README: all listed values are machine-learned estimates of what the stated method would give and should not be cited as calculations or measurements. Some random noise has been added.

Going by estimated r2SCAN meta-GGA, the segregation energy (final minus initial energy as the dopant leaves the semiconductor interior for the best interface site) for a substitutional sulfur atom at the junction of Zn and Si(001) (remark: an idealized interface) should be -2.2 eV.
Q: What is the estimated r2SCAN meta-GGA best-site segregation energy for one chlorine atom in an interstitial position at the boundary between SiGe(001) and a film of EuSi₂ (remark: an idealized interface)? A: -5.14 eV.
For the segregation energy (minimum dopant energy over interface sites minus its energy within the semiconductor) for an interstitial iron atom where HfIr₃ meets Si(111) (remark: an idealized interface), the estimated r2SCAN meta-GGA value is -2.0 eV.
Turning to interstitial nitrogen at the Si(001) face beneath a layer of SnO₂ (remark: an idealized interface; a learned potential made the glass), the estimated r2SCAN meta-GGA dopant segregation energy (positive if the dopant prefers the semiconductor interior to every interface site) amounts to -0.6 eV.
The dopant segregation energy (best interface site relative to the semiconductor interior, negative if the interface is preferred) that estimated r2SCAN meta-GGA assigns to interstitial tantalum at an interface site in the Ga₀.₇La₀.₃O₁.₅/Si(001) stack (remark: an idealized interface; a learned potential made the glass) is about 0.36 eV.
System: tin on the Si sublattice at the NiGe/Si(111) interface (remark: an idealized interface); functional: estimated r2SCAN meta-GGA; interface segregation energy (lowest-energy interface site minus semiconductor bulk site): about -0.5 eV.
The estimated r2SCAN meta-GGA data give the segregation energy per atom (most stable interface position minus a position inside the semiconductor) for a single silver interstitial at the Si(111) face beneath a layer of VGe₂ (CrSi2 type) (remark: an idealized interface) as about -2.15 eV.
For an interstitial molybdenum atom at the interface of Si(110) with an overlayer of EuSi₂ (ThSi2 type) (remark: an idealized interface), the estimated r2SCAN meta-GGA dopant segregation energy (best interface site relative to the semiconductor interior, negative if the interface is preferred) is -3.20 eV.
For the HfO₂/Si₃Ge(001) heterointerface hosting one scandium atom in an interstitial position (remark: an idealized interface; a learned potential made the glass), the segregation energy expected from estimated r2SCAN meta-GGA is -3.99 eV.
When an extra titanium atom between lattice sites at the interface of Si(110) with an overlayer of Pd (remark: an idealized interface) is treated with estimated r2SCAN meta-GGA, the interfacial segregation energy (energy at the preferred interface site, taking the semiconductor interior as zero) is -1.9 eV.
Within the estimated r2SCAN meta-GGA approximation, the interfacial segregation energy (energy at the preferred interface site, taking the semiconductor interior as zero) for aluminum on the Ge sublattice at the VSi₂/Ge(111) interface (remark: an idealized interface) takes the value -0.4 eV.
Q: What is the estimated r2SCAN meta-GGA interfacial segregation energy (energy at the preferred interface site, taking the semiconductor interior as zero) for the C_Si substitutional defect at the boundary between Si₃Ge(001) and a film of Ta₀.₈B₀.₂O₂.₃ (remark: an idealized interface; a learned potential made the glass)? A: about -0.9 eV.
The interfacial segregation energy for tellurium on the Ge sublattice sitting between the Zn (hcp) film and the Ge(001) surface (remark: an idealized interface), according to estimated r2SCAN meta-GGA, is about -2.63 eV.
